# Neural-network predictions for possibly hypothetical materials

Task: estimate the ML-r2SCAN meta-GGA result for RhMoCo2In2Mn6N3 (No. 123).
Answer: mean sound speed 3.54 km/s